La3PAs4 (Cmmm, #65) | ML-r2SCAN | predicted band gap 0.00 eV
Hg4Se3S (P-4m2, #115) | ML-r2SCAN | predicted band gap 0.00 eV